Machine-learning estimates, not calculations

estimated HSE06 gives Mg substituting for Al paired with Ta replacing an Al atom in wurtzite AlN a defect-pair binding energy for Mg_Al(-1) + Ta_Al(+1) → Mg_Al–Ta_Al(0) of 0.66 eV.

estimated HSE06 gives substitutional In on the Ge sublattice beside Be substituting for Ge in germanium (remark: shallow levels aren't counted) a ε(-2/-3) above the valence band maximum of 0.5 eV.

ML-predicted HSE06 predicts that a complex of an As_Ga substitution and a missing As atom in cubic GaAs (remark: shallow levels aren't counted) has a +1/0 charge-state transition energy above the VBM of 0.9 eV.

ML-predicted HSE06 predicts that substitutional chlorine on the oxygen sublattice next to a Mn_Ga substitution in beta-Ga2O3 (C2/m) (remark: shallow levels aren't counted) has a ε(+2/+1) − E_V of 1.09 eV.

estimated HSE06 predicts that Nb on Hf's site next to interstitial Li in monoclinic HfO2 has a binding energy (positive if they attract) (Nb_Hf(-1) + Li_i(+1) → Nb_Hf–Li_i(0)) of 0.54 eV.

surrogate r2SCAN gives O-site C with an adjacent O vacancy with charge +2 in wurtzite ZnO a hopping barrier for long-range diffusion of 1.65 eV.

estimated HSE06 predicts that Fe migration by the vacancy mechanism in SiC (P63mc) (4H, on Si's site, paired with a vacancy of Si, charge -1) has a hopping barrier for long-range diffusion of 3.8 eV.

ML-estimated HSE06 gives a nearest-neighbor pair of silicon in place of one oxygen atom and aluminum replacing a zirconium atom in Hf0.5Zr0.5O2 in hafnia's polar orthorhombic form, with Hf and Zr in alternate (001) planes a pair binding energy (Al_Zr(-1) + Si_O(+2) → Al_Zr–Si_O(+1)) of 2.1 eV.